# Learned estimates of DFT results for known or invented materials (not simulated directly)

1. monolayer WSSe (Se side down) supported on Al (100): ML-r2SCAN+rVV10 Wad (unrelaxed) 0.4 J/m^2
2. monolayer ZrSe3 supported on In (101): ML-r2SCAN+rVV10 Wad (unrelaxed) 0.8 J/m^2
3. monolayer Bi2Te3 supported on V (110): ML-r2SCAN+rVV10 Wad (unrelaxed) 3.9 J/m^2
4. monolayer h-BN supported on Ta2Se: ML-r2SCAN+rVV10 Wad (unrelaxed) 0.3 J/m^2
5. monolayer MoTe2 supported on Fe (100): ML-r2SCAN+rVV10 Wad (unrelaxed) 1.2 J/m^2
6. monolayer SnS supported on NiTe2: ML-r2SCAN+rVV10 Wad (unrelaxed) 0.4 J/m^2
7. monolayer ZrSe3 supported on Bi (01-12): ML-r2SCAN+rVV10 Wad (unrelaxed) 0.5 J/m^2
8. monolayer α-In2Se3 (tetrahedral In down) supported on TiTe2: ML-r2SCAN+rVV10 Wad (unrelaxed) 0.2 J/m^2
9. monolayer h-BN supported on As (0001): ML-r2SCAN+rVV10 Wad (unrelaxed) 0.2 J/m^2
10. monolayer phosphorene supported on Cu (110): ML-r2SCAN+rVV10 Wad (unrelaxed) 1.7 J/m^2
11. monolayer PtSe2 supported on Co (10-10): ML-r2SCAN+rVV10 Wad (unrelaxed) 1.6 J/m^2
12. monolayer GaS supported on PdTe2: ML-r2SCAN+rVV10 Wad (unrelaxed) 0.2 J/m^2
13. monolayer HfSe2 supported on VTe2: ML-r2SCAN+rVV10 Wad (unrelaxed) 0.3 J/m^2
14. monolayer HfS2 supported on Sb (0001): ML-r2SCAN+rVV10 Wad (unrelaxed) 0.3 J/m^2
15. monolayer Sb2Te3 supported on Bi (01-12): ML-r2SCAN+rVV10 Wad (unrelaxed) 0.4 J/m^2
16. monolayer antimonene supported on Ru (11-20): ML-r2SCAN+rVV10 Wad (unrelaxed) 4.7 J/m^2
17. monolayer GaS on As(0001): ML-r2SCAN+rVV10 Wad (unrelaxed) 0.2 J/m^2
18. monolayer α-In2Se3 (tetrahedral In down) on HfSiS: ML-r2SCAN+rVV10 Wad (unrelaxed) 0.3 J/m^2
19. monolayer MoSe2 supported on Zn (10-10): ML-r2SCAN+rVV10 Wad (unrelaxed) 0.4 J/m^2
20. monolayer GeS supported on ZrSiS: ML-r2SCAN+rVV10 Wad (unrelaxed) 0.3 J/m^2
21. monolayer MoS2 supported on Rh (111): ML-r2SCAN+rVV10 Wad (unrelaxed) 1.7 J/m^2
22. monolayer MoS2 supported on Td-WTe2: ML-r2SCAN+rVV10 Wad (unrelaxed) 0.3 J/m^2
23. monolayer MoS2 supported on TiSe2: ML-r2SCAN+rVV10 Wad (unrelaxed) 0.3 J/m^2
24. monolayer ZrSe3 supported on Cr (110): ML-r2SCAN+rVV10 Wad (unrelaxed) 3.8 J/m^2